Estimates, from a fitted model

Columns: ML-estimated c-axis length [Å]; ML-estimated melting point [K]; ML-estimated enthalpy of formation [eV/atom]
CoMnBa3S6 (#167) is 10.0 1500 -1.7
FeCu2Ge2 (#139) is 6.9 1000 -0.03
SrGd2PdO5 (P4/mbm) is 5.8 2200 -3.0
Pb2Sr3 (#127) is 11.6 1300 -0.59
CdCs4P2 (#166) is 30.1 880 -0.47
BiCrF6 (#148) is 16.6 960 -2.6
Er0.97Nd0.03 (#194) is 7.8 1700 -0.09
Rb3YV2O8 (P-3m1) is 7.6 1600 -2.7
GeScTm (P4/nmm) is 9.9 2200 -0.9
Pb15Co2Eu3 (#127) is 5.8 790 -0.27
W6Cs2S6 (#176) is 5.4 1500 -0.80
EuK2P5O15 (#127) is 9.5 1100 -2.7
Ag1.99Cu0.01Zn0.88Fe0.12SiS4 (#82) is 10.2 1200 -0.63
Yb2Tl0.15In0.85Ge2 (#127) is 4.65 1300 -0.69
BiClS0.25O0.75 (P4/nmm) is 9.7 870 -1.2
PbPtF6 (R-3) is 8.6 790 -1.9
Hf6Pt3.1Al3.9 (#166) is 7.6 2000 -0.9
CrMnAsO (#129) is 9.1 1500 -1.1
Nd3Pt2 (R-3) is 8.8 1500 -1.0
PbNCl (R-3m) is 11.7 780 -0.35